Estimates, from a fitted model

For each compound: ML-estimated energy gap [eV]; ML-estimated heat of formation [eV/at.]
Mo0.9Nb0.1Te2 | 0.76 -0.33
GaInZn5Te8 | 1.7 -0.52
AgNb2Rb2PSe12 | 1.4 -0.66
RbK2I3O9 | 4.0 -1.04
CrNiBa2O6 | 1.2 -2.35
Hf0.9Y0.1O1.943 | 5.8 -3.86
Gd2.95Lu0.05ClO4 | 5.4 -3.65
Rb2GeSi3O9 | 6.5 -2.79
Na0.8InAg0.95Sb5.75Se11 | 1.0 -0.34
Te0.99Se0.01O2 | 3.6 -1.10
Cmcm HgPrKS3 | 2.9 -1.47
C2/c Ca0.92Sr0.08MgSi2O6 | 7.9 -3.33
H6PtP6O20 | 3.4 -1.86
Fe0.25Ca0.75Pd3O4 | 0.31 -1.24
BaTl2Br4 | 3.4 -1.56
Ba2As1.32Sb0.68S5 | 1.9 -1.24
ErEu4LiSe8 | 1.1 -1.96
Rb0.96K0.04InTi3O8 | 3.3 -2.89
Cu0.32Bi1.88Sb0.12Se3 | 0.67 -0.32
Cu2Rb3I5 | 3.7 -1.17
Ca0.99Sr0.01Y2O4 | 5.7 -3.73
GaSb0.2As0.8 | 1.0 -0.36
Pnma DyCr0.6Fe0.4O3 | 2.0 -3.05
AgYS2 | 2.6 -1.57
KDyMgSe3 | 2.9 -1.80
Rb1.56Zr7.54Ni0.46O16 | 3.9 -3.53
Cs2Sb0.87AgBi0.13Br6 | 2.1 -1.23
Cu3Zr4CaO12 | 2.1 -2.86
CuSc0.6Sm0.4ZrS4 | 1.2 -1.67
AgAl0.97In0.03Te2 | 2.2 -0.43
NiS1.81Se0.19 | 0.41 -0.42
KCaF3 | 10.9 -3.74